| Formula | Space group | Method | States at Fermi level with spin-orbit coupling [per eV per atom] |
|---|---|---|---|
| hexagonal Au1 La2 Si2 Zn1 | #187 | ML-r2SCAN | 0.553 |